# Neural-network predictions for materials that may not exist (not calculations)

ML-r2SCAN and r2SCAN+rVV10 predicts that Bi2Sn2Se5 (space group P-3m1) has a total (electronic + ionic) dielectric constant of 156.

ML-r2SCAN meta-GGA gives Cs2KRb3Al3Tl3S12 (space group P-1) a total (electronic + ionic) dielectric constant of 9.8.

ML-r2SCAN+U gives ScTl3Cr8Fe3BiO24 (space group Pc) a total (electronic + ionic) dielectric constant of 25.6.

ML-r2SCAN0 gives LuYIn2O6 (space group C2/m) a total (electronic + ionic) dielectric constant of 12.9.

ML-r2SCAN and r2SCAN+rVV10 predicts that H32C24Br2O3 (space group Pnma) has a total (electronic + ionic) dielectric constant of 3.62.

ML-r2SCAN+rVV10 predicts that Al2Te2Po (space group I4/mmm) has a total (electronic + ionic) dielectric constant of 10.2.

ML-r2SCAN meta-GGA predicts that Pb2MnSi2O7 (space group P-42_1m) has a total (electronic + ionic) dielectric constant of 15.3.

ML-r2SCAN meta-GGA gives Na4UO5 (space group I4/m) a total (electronic + ionic) dielectric constant of 9.9.

ML-r2SCAN meta-GGA gives Na8Ga8Ge4Te21S3 (space group Fdd2) a total (electronic + ionic) dielectric constant of 11.4.

ML-r2SCAN meta-GGA gives K2SO4 (space group Fddd) a total (electronic + ionic) dielectric constant of 5.96.

ML-r2SCAN and r2SCAN+rVV10 gives Ba9Hg2Te9 (space group P4/mmm) a total (electronic + ionic) dielectric constant of 13.8.

ML-r2SCAN meta-GGA predicts that Ba3Al2N4 (space group C2/c) has a total (electronic + ionic) dielectric constant of 26.7.